According to ML-r2SCAN, tantalum magnesium oxynitride glass (Ta<sub>0.71</sub>Mg<sub>0.29</sub>O<sub>1.66</sub>N<sub>0.27</sub>) (remark: a learned potential made the glass) has a formation energy of -2.62 eV per atom.
At the ML-r2SCAN+rVV10 level, the V(110)/B-terminated Mo<sub>2</sub>B(001) interface (remark: this method failed a lab check) shows a separation work of 5.73 J/m².
At the ML-r2SCAN level, I2MgO3 in Cmcm shows an average lattice thermal conductivity κ<sub>L</sub> at 300 K without isotope scattering (Boltzmann transport equation, r2SCAN) of 3.3 W/m·K.
According to ML-HSE06, the (011) surface of AgAsO<sub>5</sub>Sn in C2/c (from the bulk band edges) has an ionization potential (IP) of 7.50 eV.
According to ML-r2SCAN+rVV10, the (10-11) surface of C<sub>3</sub>Ga<sub>2</sub>Pa<sub>5</sub> in R-3m has a surface energy γ of 1.76 J/m².
According to ML-r2SCAN+rVV10, the (20-3) surface of Sr3Ag4Al7 in C2/m has a surface energy γ of 0.99 J/m².
According to ML-r2SCAN, the (001) surface of stannite-type CdCu<sub>2</sub>SnTe<sub>4</sub> has an ionization potential (IP) of 4.90 eV.
At the ML-r2SCAN+rVV10 with HSE06 band edges level, Pnma GeSe(100) on P63mc ZnO(10-10) shows a valence band discontinuity ΔE<sub>v</sub> (positive if higher in GeSe) of 2.04 eV.
According to ML-r2SCAN, Co5RhPt2 in I4mm has a bulk elastic modulus of 218 GPa.
At the ML-r2SCAN level, the TiSi/O-terminated diamond(110) contact shows an areal energy density of the interface of -3.30 J/m².
At the ML-r2SCAN+rVV10 level, I4/m Hf5Te4(110) on P21/m PbTi3O7(001) (remark: this method failed a lab check) shows an ideal work of separation (W<sub>sep</sub>) of 1.29 J/m².
According to ML-r2SCAN+rVV10 with HSE06 band edges, a film of NiSi(111) [Pnma] on Ag<sub>2</sub>SiO<sub>3</sub>(001) [P2<sub>1</sub>2<sub>1</sub>2<sub>1</sub>] (remark: this method failed a lab check) has an electron barrier height of 0.44 eV.
At the ML-PBEsol+U level, CeEuHgO<sub>4</sub> in I-42m (remark: without LO-TO splitting) shows a top zone-centre optical mode of 547 1/cm.
According to ML-r2SCAN, the (10-10) surface of Ba<sub>5</sub>FO<sub>12</sub>V<sub>3</sub> in P6<sub>3</sub>/m has an ionization potential (IP) of 5.57 eV.
According to an ML model of a learned potential, Si<sub>0.45</sub>Al<sub>0.31</sub>Ti<sub>0.14</sub>Y<sub>0.1</sub>O<sub>1.79</sub> glass has a specific mass of 2.84 g/cc.
At the ML-r2SCAN level, Au<sub>2</sub>Pt<sub>2</sub>ScZn<sub>2</sub> in R-3m shows a formation energy per atom of -0.63 eV per atom.